These calculated values have been blurred a little, so none is exact.

Using approximate HSE06 with spin–orbit coupling, we find that the valence band discontinuity ΔE_v (positive if higher in In0.5Ga0.5As) for the In0.5Ga0.5As–In0.625Al0.375As heterointerface (substrate: InP(001)) is 0.24 eV.
Applied to the GaP–GaAs0.625P0.375 heterointerface (substrate: GaP(110)), approximate HSE06 with spin–orbit coupling gives the valence band discontinuity ΔE_v (positive if higher in GaP) as about -0.40 eV.
Approximate dielectric-dependent hybrid with spin–orbit coupling valence band discontinuity ΔE_v (positive if higher in La0.5Y0.5InO3) for the La0.5Y0.5InO3–PbHf0.75Ti0.25O3 heterointerface (substrate: La0.5Y0.5InO3(001)): -0.46 eV.
The table lists the approximate HSE06 with spin–orbit coupling valence band discontinuity ΔE_v (positive if higher in Si0.96875Sn0.03125) for the Si0.96875Sn0.03125–Ge heterointerface (substrate: Si(001)) as about -0.92 eV.
The valence band discontinuity ΔE_v (positive if higher in CdTe) for the CdTe–Cd0.5625Mg0.4375Se0.375Te0.625 heterointerface (substrate: CdTe(001)), according to approximate HSE06 with spin–orbit coupling, is about 0.2 eV.
Our approximate HSE06 with spin–orbit coupling estimate of the valence band discontinuity ΔE_v (positive if higher in Al0.6875Ga0.3125P) for the Al0.6875Ga0.3125P–GaAs0.5P0.5 heterointerface (substrate: Al0.0625Ga0.9375P(001)) is about -0.73 eV.
